monoclinic KSb (P2₁/c), O substitutional on Sb (O(Sb)) | ML-HSE06 (remark: further charges may be stable) | acceptor ionization energy (0/1-) 0.64 eV
Na(111)/La₂SiO₅(010) | ML-r²SCAN+rVV10 (remark: this method failed a lab check) | work of separation W_sep 0.55 J/m2
KCr4O8 (I4/m) | ML-r2SCAN | plasma frequency 0.95 eV
tetragonal Ag₈Cu₈Zn₈Ge₇OsSe₃₂ (I-4) | ML-r²SCAN+rVV10 | predicted bandgap 0.16 eV